- sodium hafnate (Na2HfO3) (Pnma): ML-r2SCAN effective mass of holes 3.5 m₀
- BaO6WZr (P-31c): ML-r2SCAN effective mass of holes 2.09 m₀
- PoRb3Sc3Se5 (Cm): ML-r2SCAN effective mass of holes 0.65 m₀
- O9Ra3Sc4 (R32): ML-r2SCAN effective mass of holes 2.83 m₀
- IrNiO6Sr3 (R-3c): ML-HSE06 effective mass of holes 2.31 m₀
- BaCs5Lu2O10SbZn (P-1): ML-r2SCAN effective mass of holes 4.4 m₀
- C10H14FBr5O5 (P21): ML-r²SCAN+rVV10 effective mass of holes 10.4 m₀
- Al2Br6DyP (Cmcm): ML-r²SCAN+rVV10 effective mass of holes 2.15 m₀
- BaLaNbO5 (P4/nmm): ML-r2SCAN effective mass of holes 2.26 m₀
- F5I5S10Sn2Zr3 (R3m): ML-r²SCAN+rVV10 effective mass of holes 1.62 m₀
- Na2O2PtRb (Pnnm): ML-r²SCAN+rVV10 effective mass of holes 10.6 m₀
- F5HgLa (Pc): ML-r²SCAN+U effective mass of holes 6.0 m₀
- FeLa2MgO6 (P-1): ML-r²SCAN+U effective mass of holes 4.7 m₀
- Na2MnFe2(NO4)3 (C2/c): ML-r²SCAN+U effective mass of holes 9.5 m₀
- CaFeO4Sc (Imma): ML-r2SCAN effective mass of holes 2.30 m₀
- GeN2Sr (I-42d): ML-r2SCAN effective mass of holes 1.04 m₀